ML-r²SCAN+rVV10 predicts that Ag₂O₃(010) deposited on rhombohedral InSe(0001) (remark: this method failed a lab check) has a work of separation of 0.74 J/m².
ML-HSE06 gives the (111̄) surface plane of MgRhF₅ (space group C2/c) (from the bulk band edges) an ionization potential (IP) of 8.65 eV.
ML-r2SCAN predicts that ZrTiRh₂Sb₂ (space group Pm) has an average lattice thermal conductivity κ_L at 300 K without isotope scattering (Boltzmann transport equation, r2SCAN) of 13.3 W/m·K.
ML-r²SCAN+rVV10 predicts that PuBr₂Cl₆ (space group C2/c) has a predicted band gap of 0.66 eV.
ML-r2SCAN predicts that Y₄N₂S₃ (space group Pnnm) has an ε_elec from r2SCAN of 5.98.
ML-r2SCAN gives amorphous Si92Sc8 oxynitride with 32% N (remark: a learned potential made the glass) an E_form of -2.27 eV atom⁻¹.
ML-r2SCAN predicts that a-Al₀.₃₈Sc₀.₃₁Mg₀.₃₁Ox (remark: a learned potential made the glass) has a predicted bandgap energy with band tails included of 3.98 eV.
ML-r2SCAN gives Sr₉Ca₃La₃Si₁₉ (space group Pc) a formation energy of -0.59 eV atom⁻¹.
ML-r2SCAN gives the (001) surface plane of LaSrTe (space group P4/nmm) an electron work function of 2.23 eV.
ML-r²SCAN+rVV10 gives K₂P₆O₄Cl₂·2H₂O (space group P2₁/c) an electron band mass of 2.72 m_0.
ML-r2SCAN predicts that the (001) surface of Hf9Ti3Al8Au4 (space group I-4m2) has an electron work function of 3.98 eV.
ML-PBEsol + spin-orbit coupling predicts that Fe₂Be (space group I4/mcm) has a bulk resistivity at room temperature of 15.0 μΩ cm.
ML-r²SCAN+rVV10 gives the (0001) surface plane of Ca₃YSb₃ (space group R3̄) an ionization potential (IP) of 3.35 eV.
ML-r²SCAN+rVV10 gives InCl₂ (space group Pnna) (remark: without LO-TO splitting) a top zone-centre optical mode of 324 cm^-1.
an ML model of the study of adsorption in HSE06 (starting from r²SCAN+rVV10's structures) gives the (101̄) surface plane of LaGaTe₂ (space group P2₁/m) an energy of sulfur adsorption with the Heyd–Scuseria–Ernzerhof (HSE06) functional of -0.38 eV.
ML-r2SCAN gives Ba₃Zr₁₀NbGa₂N₁₀ (space group C2/m) a predicted band gap of 0.00 eV.